At the ML-r2SCAN+rVV10 level, an Ir (111) contact to ML SnO shows a work of separation without relaxation of 2.23 J/m2.
According to ML-r2SCAN+rVV10, a RhTe2 contact to ML TiS3 has a work of separation without relaxation of 0.33 J/m2.
According to ML-r2SCAN+rVV10, a ZrC (100) contact to ML SnO has a work of separation without relaxation of 0.57 J/m2.
At the ML-r2SCAN+rVV10 level, a Rh (100) contact to ML ZrS3 shows a work of separation without relaxation of 3.62 J/m2.
At the ML-r2SCAN+rVV10 level, a Bi (0001) contact to ML SnS2 shows a work of separation without relaxation of 0.32 J/m2.
According to ML-r2SCAN+rVV10, monolayer PdSe2 on PtTe has a work of separation without relaxation of 0.32 J/m2.
At the ML-r2SCAN+rVV10 level, a Rh (111) contact to ML WSSe (S side down) shows a work of separation without relaxation of 1.43 J/m2.
At the ML-r2SCAN+rVV10 level, a VS2 contact to ML GaSe shows a work of separation without relaxation of 0.27 J/m2.
According to ML-r2SCAN+rVV10, an Al (111) contact to ML α-In2Se3 (octahedral In down) has a work of separation without relaxation of 0.87 J/m2.
According to ML-r2SCAN+rVV10, monolayer PtS2 on Sb(0001) has a work of separation without relaxation of 0.26 J/m2.
According to ML-r2SCAN+rVV10, monolayer MoSe2 on NiSi2(111) has a work of separation without relaxation of 0.39 J/m2.
According to ML-r2SCAN+rVV10, monolayer Bi2Se3 on Fe(110) has a work of separation without relaxation of 3.61 J/m2.
At the ML-r2SCAN+rVV10 level, monolayer GeS on Pt3Sn(111) shows a work of separation without relaxation of 1.75 J/m2.
According to ML-r2SCAN+rVV10, a PtTe contact to ML InSe has a work of separation without relaxation of 0.31 J/m2.
According to ML-r2SCAN+rVV10, an As (01-12) contact to ML SnSe2 has a work of separation without relaxation of 0.35 J/m2.
According to ML-r2SCAN+rVV10, a TaN (110) contact to ML BiOI has a work of separation without relaxation of 1.20 J/m2.